Surrogate-model predictions

bixbyite In2O3, P in place of one O atom beside La substituting for In; estimated HSE06 (remark: shallow levels aren't counted); location of ε(+1/-1) above the valence band edge: 2.31 eV
monoclinic HfO2, Ba on Hf's site next to Re on Hf's site; surrogate HSE06 (remark: shallow levels aren't counted); transition level above valence band (+2/+1): 0.72 eV
rutile GeO2, Mo at a Ge site paired with a Co_i interstitial; ML-predicted HSE06; stabilization energy of the pair in Mo_Ge(0) + Co_i(+1) + e⁻ → Mo_Ge–Co_i(0): 0.65 eV
alpha-Ge, V_Ge-Ni_i complex; estimated HSE06; binding energy (positive if they attract) (between neutral defects): 1.31 eV
diamond (C), Ge on C's site next to Re on C's site; surrogate HSE06 (remark: shallow levels aren't counted); transition level above valence band (0/-1): 4.71 eV
monoclinic ZrO2, N replacing an O atom paired with interstitial Cr; ML-predicted HSE06; neutral-state association energy: 3 eV
β-Ga2O3, As_O with a neighbouring V_O in the +1 charge state; ML-estimated r2SCAN; activation energy for migration: 2.55 eV
sinoite (Si2N2O), N_O-N_Si pair; ML-HSE06; binding energy (positive if they attract) (N_O(-1) + N_Si(+1) → N_O–N_Si(0)): 3.62 eV
rhombohedral perovskite LaAlO3, N on O's site next to Na on Al's site; ML-HSE06; reaction energy gain for N_O(-1) + Na_Al(-2) → N_O–Na_Al(-3): -0.71 eV
β-Si3N4, complex of substitutional C on the Si sublattice and Ga in place of one Si atom; surrogate HSE06 (remark: shallow levels aren't counted); transition level above valence band (-1/-3): 4.68 eV
ZnS (F-43m), interstitial W atoms, q = +2, zinc-blende; estimated r2SCAN; energy barrier for diffusion (excluding formation): 1.14 eV
HfZrO4 (Pc), P_O-Li_i complex, an ordered alloy; ML-estimated HSE06 (remark: shallow levels aren't counted); location of ε(+4/+2) above the valence band edge: 2.32 eV
GaP, Y_Ga-V_Ga pair in the -3 charge state, zinc-blende; ML-predicted r2SCAN; migration barrier: 2.36 eV
bulk 2H-WS2, Sc at a site normally held by W immediately neighbouring one Sn atom in place of a host W atom; ML-estimated HSE06; binding energy of the pair in charge state -1: 0.07 eV
rutile SnO2, nearest-neighbour configuration of Ta substituting for Sn and Nb substituting for Sn; estimated HSE06; binding energy of the pair in charge state +2: -0.22 eV
4H-SiC, first-neighbour pair formed by Ge occupying one C site and an extra O atom between lattice sites; ML-HSE06 (remark: shallow levels aren't counted); 0/-2 level, VBM-referenced: 2.46 eV
crystalline InGaZnO4, with Ga and Zn ordered in rows, substitutional Ta on the Zn site adjacent to the Sn_In substitutional defect; surrogate HSE06; neutral-state association energy: -0.27 eV
2H-AlN, single Ge atom replacing Al paired with substitutional K on the Al site at nearest-neighbour distance; ML-HSE06; stabilization energy of the pair in Ge_Al(+1) + K_Al(0) → Ge_Al–K_Al(+1): 0.44 eV
anatase TiO2 (I41/amd), substitutional La on the Ti site in the first coordination shell of the Si_Ti substitutional defect; surrogate HSE06 (remark: shallow levels aren't counted); transition level above valence band (+1/0): 1.02 eV
bixbyite Y2O3, interstitial Cd atoms with charge 0; ML-predicted r2SCAN; migration barrier: 0.6 eV
SiGe, ordered as zinc blende (the real alloy is random), Sc at a site normally held by Si paired with F substituting for Si at nearest-neighbour distance; ML-estimated HSE06 (remark: shallow levels aren't counted); +2/+1 transition level relative to the CBM (downward): 0.84 eV
hexagonal La2O3, diffusing Te interstitials [+4]; ML-predicted r2SCAN; long-range migration barrier: 1.92 eV
ZnO, Ru_int in the +2 charge state, wurtzite; estimated r2SCAN; long-range migration barrier: 1.6 eV
α-Al2O3, first-neighbour pair formed by a single C interstitial and the Y_Al substitutional defect; ML-estimated HSE06; fixed-charge binding energy for Y_Al(0) + C_i(+2) → Y_Al–C_i(+2): 0.5 eV
α-quartz SiO2 (P3221), C on Si's site next to Nb on Si's site; ML-predicted HSE06 (remark: shallow levels aren't counted); ε(+1/0) − E_V: 4.23 eV
zinc-blende ZnSe (F-43m), interstitial Li atom adjacent to Br at a site normally held by Se; ML-estimated HSE06; binding energy for all-neutral constituents: -0.19 eV
GaAs, +4 state of Hf_int, zinc-blende; ML-HSE06; hopping barrier for long-range diffusion: 2.39 eV
diamond cubic Si, extra Mn atom between lattice sites immediately neighbouring Ge on the Si sublattice; ML-predicted HSE06 (remark: shallow levels aren't counted); +2/+1 ionization level above the VBM: 0.34 eV
rock-salt MgO, nearest-neighbor pair of a Nb_Mg substitution and a Li atom occupying a Mg site; ML-HSE06 (remark: shallow levels aren't counted); E_C − ε(+1/0): 2.43 eV
HfSiO4 (I41/amd), P_int in charge state +1, zircon-type; ML-r2SCAN; energy barrier for diffusion (excluding formation): 1.19 eV
CuAu-type InGaAs2, substitutional Sb on the Ga site directly beside the Cl-on-As substitution, an ordered alloy; estimated HSE06 (remark: shallow levels aren't counted); transition level above valence band (+2/0): 0.5 eV
2H-MoS2, Ba_Mo-Mg_Mo complex; ML-predicted HSE06; association energy for Ba_Mo(-1) + Mg_Mo(-2) → Ba_Mo–Mg_Mo(-3): 0.58 eV